These calculated values have been blurred a little, so none is exact.

The approximate HSE06 hybrid DFT number for the metastable transition level (+7/+6) above E_v of a pair made of Nb at the Hf position and S at the O position in m-HfO2 (remark: Nb_Hf–S_O(+7) may not be converged; a level of Nb_Hf–S_O may be missing) is 1.41 eV.
Note that the approximate HSE06 hybrid DFT metastable transition level (-3/-4) above E_v for a pair made of Mg at the Zr position and Sr at the Zr position in monoclinic ZrO2 is about 1.99 eV.
The approximate r2SCAN meta-GGA number for the metastable double acceptor level (-1/-2) above E_v of B on Si's site next to interstitial H in beta-Si3N4 (P63/m) is about 2.48 eV.
For B on C's site next to F on C's site in 4H-SiC (P63mc), approximate HSE06 hybrid DFT gives the metastable double donor level (+2/+1) above E_v as 1.3 eV.
For Y on La's site next to a vacancy of O in hexagonal La2O3 (P-3m1), the metastable acceptor level (0/-1) above E_v at the approximate PBE0 level of theory is about 5.7 eV.
With approximate r2SCAN meta-GGA, the metastable double acceptor level (-1/-2) above E_v for a pair made of Si at the Zr position and Sr at the Zr position in monoclinic ZrO2 is about 0.34 eV.
Going by approximate PBE0, the metastable donor level (+1/0) above E_v for a pair made of N at the O position and Y at the Hf position in monoclinic HfO2 (remark: the host may rearrange around N_O–Y_Hf(+1)) should be about 2.91 eV.
For reference, the approximate r2SCAN meta-GGA metastable double donor level (+2/+1) above E_v for interstitial H next to interstitial H in BN (F-43m) is 2.59 eV.
